These calculated values have been blurred a little, so none is exact

antiferrodistortive SrTiO3, nearest-neighbor V(O)–Mg(Ti) pair / approximate HSE (remark: sensitive to the host's soft mode; the perfect host can distort, which the reference lacks; the host may rearrange around Mg_Ti–v_O(+2)) / E(0/2+) - E_VBM: 0.63 eV